# Neural-network predictions for possibly hypothetical materials

We ran ML-r2SCAN meta-GGA on amorphous Ga11Se83S6 (remark: a learned potential made the glass) and found that its static relative permittivity is 9.5. We ran ML-r2SCAN meta-GGA on amorphous SiO2-doped Al2O3 (7.7 mol% SiO2) (remark: a learned potential made the glass) and found that its static relative permittivity is 8.4. When a-La0.4Hf0.33P0.27O1.63N0.2 is calculated with ML-r2SCAN meta-GGA (remark: a learned potential made the glass), the static relative permittivity is 17.0. When a-Al2O3-SiO2-Lu2O3-BaO (molar ratio 41.2:24.4:11.5:22.9) is calculated with ML-r2SCAN meta-GGA (remark: a learned potential made the glass), the static relative permittivity is 9.2. When a-Sn39Se26W20Te15 is calculated with ML-r2SCAN meta-GGA (remark: a learned potential made the glass), the static relative permittivity is 26.5. We ran ML-r2SCAN meta-GGA on a-ZrO2-Ta2O5-Nb2O5-Y2O3 (molar ratio 63:20.5:9.6:6.8) (remark: a learned potential made the glass) and found that its static relative permittivity is 21.7. When a-La2O3-Al2O3-SiO2-PbO (molar ratio 36.9:27:27.9:8.2) is calculated with ML-r2SCAN meta-GGA (remark: a learned potential made the glass), the static relative permittivity is 15.8. When a-HfO2-SiO2-SrO-ZrO2 (molar ratio 62:20:11:7) is calculated with ML-r2SCAN meta-GGA (remark: a learned potential made the glass), the static relative permittivity is 14.6.